Calculated results with some random noise added

{"compound": "corundum Al2O3", "system": "migration of the C interstitial, charge state +4", "method": "approximate r2SCAN", "remark": "r2SCAN's barrier changed by +0.65 eV from the smaller supercell to the larger, so it may not be converged in the cell's size", "migration barrier for 3D percolation [eV]": 4.08}